## orthorhombic Cu3 Ga1 Sr1 in Imma, (121) face
ML-DFT-r2SCAN results
vacuum work function: 3.42 eV

## tetragonal As2 Cu3 Pt8 Sb3 in I4_1/amd, (100) face
ML-r²SCAN+rVV10 results
vacuum work function: 4.86 eV